Output of a DFT surrogate for materials that may not exist (not simulated directly).

orthorhombic Sr3Sn2O7(100)/tetragonal CuGaSe2(101) junction, fit 2 | ML-r²SCAN+rVV10 (remark: this method failed a lab check) | work of separation per unit area: 0.61 J m⁻²
AlSb/InxAl1−xAs (x = 0.8125) on a (001) GaSb substrate | ML-HSE06 + spin-orbit coupling (remark: this method failed a lab check) | conduction-band offset (In0.8125Al0.1875As minus AlSb): -1.17 eV
ordered Na0.5Li0.5InHg2Te4 in P-31m, temperature: 300 | ML-r2SCAN | isotopically pure average lattice thermal conductivity at 300 K (r2SCAN, BTE): 0.40 W/m·K
(110)-oriented CuAlSeS surface in I2_12_12_1, from the bulk band edges | ML-r2SCAN | VBM depth below vacuum: 5.48 eV
MnInAlF6 in P312 | ML-r²SCAN+U | electron band mass: 0.82 m_e
CsLaFeO3 in P2_1/m | ML-r²SCAN+U | predicted band gap Eg: 1.89 eV
AlxGa1−xAs (x = 0.125)/AlP1−xSbx (x = 0.1875) on a (001) GaAs0.75P0.25 substrate | ML-HSE06 + spin-orbit coupling (remark: this method failed a lab check) | valence-band offset (Al0.125Ga0.875As minus AlP0.8125Sb0.1875): 0.44 eV
B21Co8Hf71 glass | ML-r2SCAN (remark: a learned potential made the glass; the modulus is about 15% above a fully relaxed glass's) | Young's modulus E: 117 GPa
cubic ScN(100)/tetragonal Pb2ZrTiO6(110) [perovskite (100)] junction | ML-r²SCAN+rVV10 (remark: this method failed a lab check) | work of separation per unit area: 1.94 J m⁻²
(011)-oriented Zr(CO3)2 surface in P2_1/c | ML-r2SCAN | VBM depth below vacuum: 7.81 eV
AcCBr in bilayer form | ML-r²SCAN+rVV10 (remark: this method failed a lab check) | separation energy per unit area: 0.252 J m⁻²
InxGa1−xAs (x = 0.4375)/InxAl1−xAs (x = 0.25) on a (110) GaSb substrate | ML-HSE06 + spin-orbit coupling (remark: this method failed a lab check) | conduction-band offset (In0.25Al0.75As minus In0.4375Ga0.5625As): 0.80 eV
Ba3Bi2Sb2PtAu2 in P1 | ML-HSE06 | predicted band gap Eg: 0.00 eV
CaMgS2 in Pmmn | ML-r2SCAN (remark: without LO-TO splitting) | highest-frequency Γ mode without LO–TO splitting: 331 cm-1
InxGa1−xAs (x = 0.3125)/InP on a (001) In0.25Al0.75As substrate | ML-HSE06 + spin-orbit coupling (remark: this method failed a lab check) | valence-band offset (In0.3125Ga0.6875As minus InP): 0.40 eV
amorphous SiO2/HfO2 gate stack with AcO_x dipole layer | ML-r2SCAN (remark: a learned potential made the glass; this method failed a lab check; the HfO2 is largely crystalline) | shift in threshold voltage: -0.599 V
(001)-oriented Ag3SbS4 surface in I-42m, from the bulk band edges | ML-r2SCAN | VBM depth below vacuum: 5.49 eV
BaBeGeO4 in P31c, Ba–Be antisite pair, charge: 0 | ML-r2SCAN | total energy change on exchanging the positions of two nearby atoms: 5.29 eV
Si0.77Sc0.14La0.09OxNy glass (N/(N+O) = 0.23) | ML-r2SCAN (remark: a learned potential made the glass) | predicted bandgap energy with band tails included: 3.39 eV
CsCdInGa2Cl10 in P2/m | ML-r²SCAN+rVV10 | effective mass of a hole (m*h): 6.9 m_e
PtCo3O6 in C2 | ML-r²SCAN+U | incompressibility: 197 GPa
trigonal Ti2O(0001)/cubic GaSb(111)A interface | ML-r²SCAN+rVV10 with HSE06 band edges (remark: this method failed a lab check) | n-type Schottky barrier: 0.47 eV
W2Si in P-31m, (11-22) surface | ML-r2SCAN | surface energy γ: 2.59 J m⁻²
CaGe/InP(001) interface | ML-r²SCAN with HSE06 band edges (remark: this method failed a lab check) | n-type Schottky barrier: -0.01 eV
Nb2Ni3Se8 in Pbam, (100) surface | ML-r2SCAN | VBM depth below vacuum: 5.38 eV
ZrMn2Zn3Ag3 in Cc | ML-r2SCAN | plasma frequency ωp: 2.99 eV
(010)-oriented SrZrUZnPbO9 surface in P1, from the bulk band edges | ML-r2SCAN | VBM depth below vacuum: 6.78 eV
Sn in the Cu matrix (T = 700 K) | ML-r2SCAN | free energy of solute segregation to grain boundaries: -0.61 eV
In0.4375Ga0.5625As0.75Sb0.25/GaxAl1−xAs (x = 0.0625) on a (001) GaSb substrate | ML-HSE06 + spin-orbit coupling (remark: this method failed a lab check) | valence-band offset (In0.4375Ga0.5625As0.75Sb0.25 minus Ga0.0625Al0.9375As): 0.46 eV
Na4NbAg2PS8 in I-4, Ag and S on each other's sites, charge: 0 | ML-r²SCAN+rVV10 | total energy change on exchanging the positions of two nearby atoms: 2.68 eV
(101)-oriented La2Fe2Al surface in C2/m | ML-RPBE | RPBE Ead(CO): -2.01 eV
CH7NO in Pbca, C(H) | ML-HSE06 (remark: further charges may be stable) | donor level (+1/0) above Ev: 3.80 eV